Predictions of a model fitted to DFT for known or invented materials (not first-principles results).

- FeP3O9 in Cc: ML-r2SCAN+U shifted to the HSE06 gap long-wavelength limit of the optical refractive index n_∞ 1.66
- V11Ni3Ge4C9 in P3m1: ML-DFT-r2SCAN P-wave velocity V_P 7.54 km/s
- YBiB3 in Cmcm: ML-DFT-r2SCAN elastic modulus 144 GPa
- Cd4SiTe6 in Cc: ML-r2SCAN+rVV10 shifted to the HSE06 gap α at 589 nm (direct transitions only) 4.1 per μm
- BiCr2IrO8 in Cmmm: ML-r2SCAN+U magnetization 0.267 T
- HoTl(110) [Pm-3m] on La2O3(110) [Ia-3]: ML-r2SCAN+rVV10 with HSE06 band edges (remark: this method failed a lab check; 4f levels left out) hole injection barrier 4.34 eV
- Mn9In14Te14AuS18 in R3m: ML-r2SCAN+rVV10 ρ_calc 4.92 g/cm³
- InRh4Ga5 in P2/c: ML-DFT-r2SCAN L* value 75.8